Estimated by a model fitted to DFT

At the ML-r2SCAN+rVV10 level, the fcc Al(110)/tetragonal W5Si3(110) interface shows a work of separation W_sep of 3.31 J/m^2.
At the ML-r2SCAN+rVV10 level, the tetragonal Ti5Te4(110)/rhombohedral Bi2Se3(0001) interface (remark: this method failed a lab check: work of separation) shows a work of separation W_sep of 0.46 J/m^2.
At the ML-r2SCAN+rVV10 level, the cubic Ni3Ge(111)/cubic Pd13Te3(111) interface shows a work of separation W_sep of 3.19 J/m^2.
According to ML-r2SCAN+rVV10, P-3m1 AgScSe2(10-10) on Pnma Ca3AsN(100) has a work of separation W_sep of 0.78 J/m^2.
At the ML-r2SCAN+rVV10 level, I4/mcm Pt3Ge(101) on Fd-3m Si(110) (remark: this method failed a lab check: work of separation) shows a work of separation W_sep of 3.25 J/m^2.
At the ML-r2SCAN+rVV10 level, Ibam V6Si5(010) on Pnma Ni2Si(001) shows a work of separation W_sep of 4.48 J/m^2.
At the ML-r2SCAN+rVV10 level, the cubic TiC(100)/cubic YZn(100) interface shows a work of separation W_sep of 2.8 J/m^2.
At the ML-r2SCAN+rVV10 level, the TiSi2(111) [Fddd]/hexagonal Ti3Se4(10-10) interface shows a work of separation W_sep of 1.47 J/m^2.
According to ML-r2SCAN+rVV10, the cubic TmAu(110)/tetragonal Nd2O2Te(103) interface (remark: this method failed a lab check: work of separation) has a work of separation W_sep of 1.37 J/m^2.
At the ML-r2SCAN+rVV10 level, the orthorhombic Cu2SnTe3(101)/fcc Al(111) interface shows a work of separation W_sep of 1.11 J/m^2.
At the ML-r2SCAN+rVV10 level, the tetragonal Nb3B2(110)/cubic TaC(100) interface shows a work of separation W_sep of 3.85 J/m^2.
According to ML-r2SCAN+rVV10, the cubic LaCd(110)/orthorhombic AlInN2(110) [wurtzite (10-10)] interface (remark: this method failed a lab check: work of separation) has a work of separation W_sep of 2.71 J/m^2.
According to ML-r2SCAN+rVV10, the cubic ZrMo2(111)/cubic BaSe(100) interface (remark: this method failed a lab check: work of separation) has a work of separation W_sep of 1.57 J/m^2.
According to ML-r2SCAN+rVV10, the orthorhombic HfSi2(001)/δ-Ni2Si(001) interface has a work of separation W_sep of 3.83 J/m^2.
According to ML-r2SCAN+rVV10, NiAl(110) on W-ended WC(0001) (tungsten carbide structure) (remark: this method has passed no lab check, and failed one on pairs that react) has a work of separation W_sep of 4.41 J/m^2.
According to ML-r2SCAN+rVV10, the orthorhombic Co2Si(100)/orthorhombic perovskite NaMgF3(001) interface (remark: this method failed a lab check: work of separation) has a work of separation W_sep of 0.88 J/m^2.
At the ML-r2SCAN+rVV10 level, Ag(111) bonded to WSi2(101) (remark: this method has passed no lab check, and failed one on pairs that react) shows a work of separation W_sep of 2.25 J/m^2.
At the ML-r2SCAN+rVV10 level, the rhombohedral KErS2(10-14)/monoclinic Te2O5(001) interface shows a work of separation W_sep of 0.59 J/m^2.
At the ML-r2SCAN+rVV10 level, the trigonal Ti3O(10-11)/cubic YZn(110) interface shows a work of separation W_sep of 2.91 J/m^2.
According to ML-r2SCAN+rVV10, Fddd TiGe2(010) on Pmmn Cu3Al(021) has a work of separation W_sep of 2.33 J/m^2.
At the ML-r2SCAN+rVV10 level, P-62m Pt2Ge(10-11) on Pm-3n V3Ge(100) shows a work of separation W_sep of 4.15 J/m^2.
According to ML-r2SCAN+rVV10, the monoclinic PbTi3O7(001)/cubic Si(100) interface has a work of separation W_sep of 1.76 J/m^2.
At the ML-r2SCAN+rVV10 level, the hexagonal VP(10-10)/tetragonal SrTiN2(001) interface (remark: this method failed a lab check: work of separation) shows a work of separation W_sep of 0.68 J/m^2.
According to ML-r2SCAN+rVV10, the B2 HoRh(110)/hexagonal Ho(10-11) interface has a work of separation W_sep of 2.41 J/m^2.